C10Rb14B2Br4N2O4Pt (P-1) by ML-r2SCAN + spin-orbit coupling -> spin-splitting energy ΔE (CB) 0.0 meV
Sr3InN3 (P21/c) by ML-r2SCAN + spin-orbit coupling -> spin-splitting energy ΔE (CB) 0.0 meV
MgGaP12ON21 (P21/m) by ML-r2SCAN + spin-orbit coupling -> spin-splitting energy ΔE (CB) 0.0 meV
Cu2SiS3 (Fdd2) by ML-r2SCAN + spin-orbit coupling -> spin-splitting energy ΔE (CB) 0.1 meV
K4IrCuSn9 (I4mm) by ML-r2SCAN + spin-orbit coupling -> spin-splitting energy ΔE (CB) 2.1 meV
RuBr2Cl2 (Cmmm) by ML-r2SCAN + spin-orbit coupling -> spin-splitting energy ΔE (CB) 0.0 meV
LuB5O9 (P21/c) by ML-r2SCAN + spin-orbit coupling -> spin-splitting energy ΔE (CB) 0.0 meV
Sr2ZrF8 (I-42m) by ML-r2SCAN + spin-orbit coupling -> spin-splitting energy ΔE (CB) 0.2 meV
Sr2SiSe4 (P21/c) by ML-r2SCAN + spin-orbit coupling -> spin-splitting energy ΔE (CB) 0.0 meV
C23H27ClO4 (P1) by ML-r2SCAN + spin-orbit coupling -> spin-splitting energy ΔE (CB) 0.0 meV
B10Te2H40PbC16O2 (P-1) by ML-r2SCAN + spin-orbit coupling -> spin-splitting energy ΔE (CB) 0.0 meV
Rb8Y4SnMo6O30 (P-1) by ML-r2SCAN + spin-orbit coupling -> spin-splitting energy ΔE (CB) 0.0 meV
BaMg2Ta2O8 (R-3) by ML-r2SCAN + spin-orbit coupling -> spin-splitting energy ΔE (CB) 0.0 meV
C10H12VO4P (P-1) by ML-r2SCAN + spin-orbit coupling -> spin-splitting energy ΔE (CB) 0.0 meV
MgZnSi2Sb3P (C2) by ML-r2SCAN + spin-orbit coupling -> spin-splitting energy ΔE (CB) 0.3 meV
B20H14Cl6Mg3N4 (P-1) by ML-r2SCAN + spin-orbit coupling -> spin-splitting energy ΔE (CB) 0.0 meV
CeGa2TeO8 (P21/c) by ML-r2SCAN + spin-orbit coupling -> spin-splitting energy ΔE (CB) 0.0 meV
RbK2PaF8 (I-4m2) by ML-r2SCAN + spin-orbit coupling -> spin-splitting energy ΔE (CB) 0.4 meV
Ba2InV3O11 (P21/c) by ML-r2SCAN + spin-orbit coupling -> spin-splitting energy ΔE (CB) 0.0 meV
Ba3Y4Ti6TeO20 (Pna21) by ML-r2SCAN + spin-orbit coupling -> spin-splitting energy ΔE (CB) 0.0 meV
HgAl4As4S (R3m) by ML-r2SCAN + spin-orbit coupling -> spin-splitting energy ΔE (CB) 0.0 meV
C6H4InS2Cl (C2/c) by ML-r2SCAN + spin-orbit coupling -> spin-splitting energy ΔE (CB) 0.0 meV
SrIn3AgF9 (Fmm2) by ML-r2SCAN + spin-orbit coupling -> spin-splitting energy ΔE (CB) 0.0 meV
Ca2LaAg5Se6 (C2/m) by ML-r2SCAN + spin-orbit coupling -> spin-splitting energy ΔE (CB) 0.0 meV
KGaCr2O8 (C2/m) by ML-r2SCAN + spin-orbit coupling -> spin-splitting energy ΔE (CB) 0.0 meV
CsRaPO4 (P31c) by ML-r2SCAN + spin-orbit coupling -> spin-splitting energy ΔE (CB) 0.0 meV
MgBiF5 (C2/c) by ML-r2SCAN + spin-orbit coupling -> spin-splitting energy ΔE (CB) 0.0 meV
Rb3TaTe4 (I-43m) by ML-r2SCAN + spin-orbit coupling -> spin-splitting energy ΔE (CB) 0.1 meV
AgCeP2S6 (P-31c) by ML-r2SCAN + spin-orbit coupling -> spin-splitting energy ΔE (CB) 0.0 meV
Ac2CdB10O19 (C2) by ML-r2SCAN + spin-orbit coupling -> spin-splitting energy ΔE (CB) 0.0 meV
C13H9As3O6S2 (P-1) by ML-r2SCAN + spin-orbit coupling -> spin-splitting energy ΔE (CB) 0.0 meV
Sr3Te2S (Immm) by ML-r2SCAN + spin-orbit coupling -> spin-splitting energy ΔE (CB) 0.0 meV